This document contains no calculations or measurements, only machine-learned estimates of what each named method would give. Some random noise has been added.

For an extra Hf atom between lattice sites and Re substituting for Si in adjacent positions in the 4H-SiC lattice (remark: all defects neutral), the estimated HSE06 defect-defect binding energy is 3.21 eV.
For the first-neighbour pair formed by Pt substituting for Ga and the Ta_i defect in In0.5Ga0.5As, with In and Ga in alternate (001) planes (the real alloy is mostly random), estimated HSE06 gives the pair stabilization energy (energy saved by combining two neutral defects into a neutral complex) as 1.81 eV.
For the nearest-neighbour pair of interstitial Zn and one vanadium atom in an interstitial position in CeO2 (Fm-3m), estimated HSE06 gives the neutral-state binding energy as 0.8 eV.
Question: For the nearest-neighbour configuration of an extra Na atom between lattice sites and an extra Na atom between lattice sites in bulk 2H-WSe2, what is the binding energy (drop in energy from two distant neutral defects to one neutral pair) in estimated HSE06? Answer: 0.96 eV.
At the estimated HSE06 level, the binding energy (cost of moving the two defects far apart, all species neutral) for a defect pair in monolayer WSe2 with substitutional As on the W site next to an added H atom on top of the layer is about 1.89 eV.
In estimated HSE06, the binding energy associated with the first-neighbour pair formed by Te on the O sublattice and Pt at an interstitial site in ZnO (remark: all defects neutral) is 0.09 eV.
Based on estimated HSE06, the pair binding energy for a single N atom replacing As as a nearest neighbour of the Al-on-B substitution in BAs (remark: all defects neutral) is estimated at about 2.48 eV.
Result for the nearest-neighbour configuration of an extra Na atom between lattice sites and the Cu interstitial in α-Al2O3, estimated HSE06 level, binding energy (drop in energy from two distant neutral defects to one neutral pair): 0.4 eV.
Estimated HSE06 puts the defect binding energy (pair and separate parts all uncharged, positive means bound) for a defect pair in fluorite CeO2 with Ru on the Ce sublattice next to Ge on the Ce sublattice at 0.8 eV.
Within the estimated HSE06 approximation, the defect-defect binding energy for zinc-blende GaAs with a single Te atom replacing As sitting right next to the Ta_Ga substitutional defect (remark: all defects neutral) takes the value about 0.6 eV.
If estimated HSE06 is used for a defect pair in ZnSe with a single Cr interstitial next to one Y atom in place of a host Zn atom, the resulting neutral binding energy (referenced to the two isolated neutral defects, positive if pairing is favoured) is 0.38 eV.
For the defect-pair binding energy (all species neutral, positive for attraction) of the Ta_Ti substitutional defect next to N at an interstitial site in rutile TiO2, estimated HSE06 yields 2.6 eV.
The neutral-state binding energy obtained with estimated HSE06 for Ba on the Hf sublattice directly beside a single Mn interstitial in HfZrO4 is 5.7 eV.
The estimated HSE06 number for the association energy (energy released on pairing, with all species neutral) of the first-neighbour pair formed by an interstitial W atom and the N vacancy in GaN (P63mc) is 3.27 eV.
Property: pair binding energy (energy of the isolated neutral defects minus that of the neutral pair); system: a defect pair in zinc-blende InP with the Zr interstitial next to one Mn atom in an interstitial position; estimated HSE06 value: about 2.1 eV.
